Approximate values: calculated results with some random noise added.

The approximate HSE06 prediction for the highest transition-state energy among solute hops of migration of the Si(Ga)–Va(Ga) pair in GaSb (charge state -2) is 2.19 eV.
The short answer is that the approximate r2SCAN highest transition-state energy among solute hops for migration of the Zr(Rh)–Va(Rh) pair in Rh is 0.81 eV.
The highest transition-state energy among solute hops that approximate HSE06 assigns to migration of the B(C)–Va(C) pair in diamond-cubic C (No. 227, charge state -1, unpaired electrons: 2) is 2.1 eV.
The entry for migration of the Pt(Ni)–Va(Ni) pair in Ni records the approximate r2SCAN highest transition-state energy among solute hops as 1.3 eV.
The short answer is that the approximate HSE06 highest transition-state energy among solute hops for migration of the Cl(O)–Va(O) pair in corundum Al2O3 (No. 167, charge state +3) is 1.3 eV.
If approximate r2SCAN is used for vacancy-mediated vanadium diffusion on the Ti sublattice in TiN, the resulting highest transition-state energy among solute hops is 3.32 eV.
Within the approximate HSE06 approximation, the highest transition-state energy among solute hops for migration of the Ge(Si)–Va(Si) pair in 4H-SiC (No. 186, charge state -2, unpaired electrons: 2) takes the value 3.1 eV.
The approximate HSE06 value of the highest transition-state energy among solute hops for migration of the B(Ga)–Va(Ga) pair in GaN (charge state -3) is 2.05 eV.
Note on migration of the Ge(La)–Va(La) pair in hexagonal La2O3 (No. 164, charge state -2) (remark: The lowest form's or the saddle's largest moves, in the smaller cell and then in HSE06, add up to over 0.8 Å, so HSE06's value is less sure): highest transition-state energy among solute hops with approximate HSE06 is about 1.9 eV.
[approximate HSE06] The highest transition-state energy among solute hops for migration of the N(S)–Va(S) pair in bulk 2H-MoS2 (No. 194, charge state -1, unpaired electrons: 2) is 3.12 eV.
For migration of the B(Ga)–Va(Ga) pair in GaP (charge state -3) (remark: The lowest form's or the saddle's largest moves, in the smaller cell and then in HSE06, add up to over 0.8 Å, so HSE06's value is less sure), the highest transition-state energy among solute hops at the approximate r2SCAN level of theory is 3.22 eV.
The highest transition-state energy among solute hops for migration of the F(O)–Va(O) pair in β-Ga2O3 (No. 12, charge state +3) (remark: The guest and the vacancy have formal charges of one sign, so they may repel, and be kept together only by the definition), according to approximate HSE06, is 1.38 eV.
For migration of the Re(Ni)–Va(Ni) pair in Ni, the highest transition-state energy among solute hops expected from approximate r2SCAN is 2.06 eV.
The predicted highest transition-state energy among solute hops for migration of the Al(Hf)–Va(Hf) pair in monoclinic HfO2 (No. 14, charge state -5) (remark: The guest and the vacancy have formal charges of one sign, so they may repel, and be kept together only by the definition), using approximate HSE06, is about 1.04 eV.
